Surrogate-model predictions

[ML-estimated HSE06] monoclinic ZrO2 (P21/c), Ag occupying one Zr site and the Mg-on-Zr substitution side by side: energy lowering upon pairing, Ag_Zr(-2) + Mg_Zr(-2) → Ag_Zr–Mg_Zr(-4) = -0.25 eV
[estimated HSE06] rutile SnO2, Mg in place of one Sn atom paired with an extra, interstitial Na atom: binding energy for all-neutral constituents = 2.8 eV
[ML-HSE06] baddeleyite-type HfO2, B on Hf's site next to Re on Hf's site: reaction energy gain for B_Hf(-1) + Re_Hf(+3) → B_Hf–Re_Hf(+2) = 1.42 eV
[ML-estimated HSE06] 4H-SiC, Al substituting for Si next to interstitial Cr: binding energy for all-neutral constituents = 3.14 eV
[ML-predicted HSE06] wurtzite AlN (P63mc), Sn on Al's site next to interstitial H: binding energy of the pair in charge state -2 = -0.09 eV
[ML-estimated HSE06] wurtzite GaN (P63mc), Ta substituting for Ga paired with one Be atom in an interstitial position at nearest-neighbour distance: E_B (neutral) = 0.79 eV
[ML-HSE06] 2H-WS2 (P63/mmc), single Li atom replacing W in the first coordination shell of Se substituting for S: binding energy of the pair in charge state -3 = 0 eV
[estimated HSE06] alpha-Al2O3, complex of a sulfur atom occupying an oxygen site and a hydrogen atom at an interstitial site: binding energy evaluated at mid-gap = 0.7 eV
[ML-estimated HSE06] rhombohedral LaAlO3 (R-3c), Be occupying one Al site paired with a single Si atom replacing Al at nearest-neighbour distance: binding energy (positive if they attract) (Be_Al(+1) + Si_Al(+1) → Be_Al–Si_Al(+2)) = 0.1 eV
[surrogate HSE06] silicon, nearest-neighbour configuration of the C_i defect and a single Ni interstitial: E_B (neutral) = 0.88 eV
[ML-predicted HSE06] β-Ga2O3, first-neighbour pair formed by one Ni atom in an interstitial position and the Mn interstitial: binding energy (positive if they attract) (Mn_i(+1) + Ni_i(+1) → Mn_i–Ni_i(+2)) = -0.14 eV
[estimated HSE06] HfZrO4 (Pc), complex of Na occupying one Zr site and the C interstitial at nearest-neighbour separation, an ordered alloy: pair binding energy for a Fermi level at mid-gap = 3.39 eV
[ML-HSE06] cubic Y2O3 (Ia-3), interstitial O beside Zn substituting for Y: complex binding energy, Zn_Y(+1) + O_i(+1) → Zn_Y–O_i(+2) = 1 eV
[surrogate HSE06] zinc-blende ZnS (F-43m), vacancy left by a missing Zn atom as a nearest neighbour of a single F atom replacing S: binding energy with pair and constituents neutral = 3.43 eV
[ML-estimated HSE06] C (Fd-3m), complex of Ge replacing a C atom and an O_i interstitial: binding energy of the 0 complex = 0.03 eV
[ML-predicted HSE06] quartz (SiO2) (P3221), Y at a site normally held by Si adjacent to a single Na interstitial: binding energy (positive if they attract) (between neutral defects) = 6.87 eV
[surrogate HSE06] SiGe, ordered as zinc blende (the real alloy is random), Ag_Si-Mn_i complex: Fermi-level-dependent binding energy at the conduction band's bottom = 0.98 eV
[ML-estimated HSE06] bixbyite Sc2O3, P substituting for Sc with the B_Sc substitutional defect as its nearest neighbour: energy lowering upon pairing, B_Sc(+1) + P_Sc(+2) → B_Sc–P_Sc(+3) = 0.66 eV
[estimated HSE06] cubic GaAs, complex of F substituting for As and a single Si atom replacing Ga at nearest-neighbour separation: stabilization energy of the pair in F_As(-2) + Si_Ga(+1) + 2 e⁻ → F_As–Si_Ga(-3) = 1.28 eV
[ML-predicted HSE06] tetragonal SrTiO3 (I4/mcm), complex of interstitial H and a single N atom replacing O at nearest-neighbour separation: stabilization energy of the pair in N_O(+5) + H_i(+1) → N_O–H_i(+6) = 0.14 eV